Estimates for ideal, clean interfaces

Compound; Theory; Remark; Interfacial work of separation [J/m²]
P63/mmc PtSb(10-10) on Pm-3m NbIr3(100); ML-r2SCAN+rVV10; -; 3.11
tetragonal SnO2(110) on top of rhombohedral RbDyS2(0001); ML-r2SCAN+rVV10; -; 0.44
CuZn(110)/Mo2N(101); ML-r2SCAN+rVV10; this method has passed no lab check, and failed one on pairs that react; 2.69
Pbcn Rh2S3(001) on Imma Zn2SnO4(010) [spinel (110)]; ML-r2SCAN+rVV10; -; 1.56
Im-3m Cr(110) on Fm-3m PbS(111); ML-r2SCAN+rVV10; this method failed a lab check: work of separation; 1.42
monoclinic AlNbO4(110) on top of cubic ZnS(110); ML-r2SCAN+rVV10; -; 0.67
rhombohedral Y2C(0001) on top of tetragonal Zr2Ni(101); ML-r2SCAN+rVV10; -; 2.31
orthorhombic NiSi(111) on top of orthorhombic ZrSi(001); ML-r2SCAN+rVV10; -; 3.53
rhombohedral Bi(01-15) on top of tetragonal NiF2(100); ML-r2SCAN+rVV10; this method failed a lab check: work of separation; 0.36
tetragonal FePt(001) on top of cubic CaO(100); ML-r2SCAN+rVV10; this method failed a lab check: work of separation; 0.85
I41/amd YSi2(001) on Pm-3m NbIr3(100); ML-r2SCAN+rVV10; -; 6.53
cubic LaCd(110) on top of cubic Li2S(110); ML-r2SCAN+rVV10; this method failed a lab check: work of separation; 1.07
hexagonal PdTe(10-10) on top of fcc Cu(111); ML-r2SCAN+rVV10; -; 1.84
Ti(0001)/WSi2(101); ML-r2SCAN+rVV10; this method has passed no lab check, and failed one on pairs that react; 4.52
Cmcm ZrSi(010) on Fd-3m C(100); ML-r2SCAN+rVV10; this method failed a lab check: work of separation; 4.92
cubic Nb3Ge(110) on top of α-Ta(110); ML-r2SCAN+rVV10; -; 4.29
trigonal La2O2Se(01-11) on top of trigonal Sm2O2Se(01-11); ML-r2SCAN+rVV10; -; 1.24
orthorhombic Sb2Se3(100) on top of TiO2(112) [I41/amd]; ML-r2SCAN+rVV10; -; 0.26
R-3m KNdTe2(0001) on P63mc ZnS(0001)A; ML-r2SCAN+rVV10; -; 0.37
cubic La(111) on top of rhombohedral KErTe2(10-14); ML-r2SCAN+rVV10; this method failed a lab check: work of separation; 1.24
hexagonal PtSn(10-10) on top of rhombohedral RbSmO2(0001); ML-r2SCAN+rVV10; this method failed a lab check: work of separation; 0.5
Rh(111)/Ti5Si3(10−10); ML-r2SCAN+rVV10; this method has passed no lab check, and failed one on pairs that react; 5.73
orthorhombic Cu2GeTe3(010) on top of orthorhombic PbBi2S4(001); ML-r2SCAN+rVV10; this method failed a lab check: work of separation; 0.42
monoclinic Pd5B2(100) on top of cubic SrTl(110); ML-r2SCAN+rVV10; -; 2.35